Machine-learning estimates, not calculations

SrMoO$_4$(101) with an Ir(111) overlayer was studied in ML-estimated r2SCAN+rVV10 (remark: this method failed a lab check: work of separation), where its work of separation equals 0.73 J/m².
Within ML-estimated r2SCAN+rVV10, the Al(111)/quartz-type SiO$_2$(0001) interface (remark: this method failed a lab check: a work of adhesion's change between two substrates) is found to have a work of separation of 0.25 J/m².
ScSb(100) with a CoGa$_3$(001) overlayer was studied in ML-estimated r2SCAN+rVV10, where its work of separation equals 1.67 J/m².
ZnIn$_2$Te$_4$(100) with a FeAl$_3$Si$_2$(001) overlayer was studied in ML-estimated r2SCAN+rVV10 (remark: this method failed a lab check: work of separation), where its work of separation equals 1.22 J/m².
CaSe(100) with a Ba$_2$Nb$_5$O$_9$(001) overlayer was studied in ML-estimated r2SCAN+rVV10 (remark: this method failed a lab check: work of separation), where its work of separation equals 1.39 J/m².
Within ML-estimated r2SCAN+rVV10, fcc Co(100) with a TbTe(100) overlayer is found to have a work of separation of 2.13 J/m².
Cu$_2$HgSiTe$_4$(001) with a BaSnO$_3$(100) overlayer was studied in ML-estimated r2SCAN+rVV10, where its work of separation equals 1.03 J/m².
Within ML-estimated r2SCAN+rVV10, Fm-3m CoSi2(111) on I4/mcm Hf2Ge(101) is found to have a work of separation of 3.34 J/m².